monoclinic La₂S₃ (C2/m, No. 12), F_S defect by ML-r2SCAN with HSE06 band edges (remark: further charges may be stable) → ε(+1/0) − E_v 2.6 eV
(116)-oriented tetragonal Mn₄Sb₂IrZn surface (I-4m2, No. 119) by ML-r²SCAN → E_surf 0.9 J/m^2
rhombohedral CsNa₂InCl₆ (R3, No. 146) by ML-r2SCAN+rVV10 → effective mass of a hole (m*_h) 16 m0
orthorhombic Mg₂₃ZnSb₄As₄N₈ (Amm2, No. 38) by ML-r²SCAN → r2SCAN electronic dielectric constant 9
amorphous Si56B35Zr9 oxynitride with 64% N by ML-r2SCAN with HSE06's shift (remark: a learned potential made the glass; this method failed a lab check) → estimated E_g (Tauc) 3.8 eV
SiGe channel with an a-Sc₀.₈Si₀.₂O₁.₆ dielectric by ML-r2SCAN with hybrid band edges (remark: a learned potential made the glass; this method failed a lab check) → electron barrier height 2.3 eV
(11-2)-oriented monoclinic CuP₂O₆ surface (C2/m, No. 12) by ML-r2SCAN+U → E_surf 0.5 J/m^2
orthorhombic ThCoGe (Pnma, No. 62) by ML-r2SCAN, quasi-harmonic to first order → r2SCAN-calculated average linear thermal expansivity at T = 300 K 11 ppm/°C
CuGa2 on AlN(000-1) by ML-r2SCAN with HSE06 band edges (remark: this method failed a lab check) → Schottky barrier Φ_n 2.3 eV
La₂O₃-ZrO₂-HfO₂ glass (31.6 mol% La₂O₃ and 17.1 mol% HfO₂, balance ZrO₂) by ML-r2SCAN+rVV10 (remark: a learned potential made the glass) → ΔE_form -3.7 eV atom⁻¹
orthorhombic Gd₂HfO₅ (Cmcm, No. 63) by ML-r2SCAN, quasi-harmonic to first order → r2SCAN-calculated average linear thermal expansivity at T = 300 K 4 ppm/°C
interface of InGaAs (In fraction 0.8125) with GaAs grown on In₀.₃₇₅Al₀.₆₂₅As(001) by ML-HSE06+SOC (remark: this method failed a lab check) → E_v(In₀.₈₁₂₅Ga₀.₁₈₇₅As) - E_v(GaAs) 0.0 eV
(001)-oriented orthorhombic LiHoS₂ surface (I222, No. 23) by ML-r2SCAN+rVV10 (remark: 4f levels left out) → E_vac − E_VBM 5.5 eV
In0.125Al0.3125Ga0.5625Sb/Al0.4375Ga0.5625As on Al0.25Ga0.75Sb(001) by ML-HSE06+SOC (remark: this method failed a lab check) → E_v(In₀.₁₂₅Al₀.₃₁₂₅Ga₀.₅₆₂₅Sb) - E_v(Al₀.₄₃₇₅Ga₀.₅₆₂₅As) 0.4 eV
monoclinic HfZr₇ (C2/m, No. 12) by ML-r2SCAN, from the Fermi surface → ⟨ω_p⟩ 3.7 eV
Ca3SiO5 (I4/mcm) by ML-r²SCAN → G 65 GPa